Predictions of a model fitted to DFT for materials that may not exist.

Task: estimate the ML-r2SCAN result for the (110) surface plane of antifluorite Na₂O (from the bulk band edges).
Answer: ionization potential 3.78 eV

Q: What does ML-r2SCAN give for intermetallic Ti₂NbFe₉ [No. 166]?
A: The plasma frequency is 2.99 eV.